Properties predicted by machine learning for materials that may not exist (not first-principles results).

ML-r2SCAN shifted to the HSE06 gap run on Sr16Ge15VO48 (space group Fm-3m) finished: estimated onset above band gap = 1.47 eV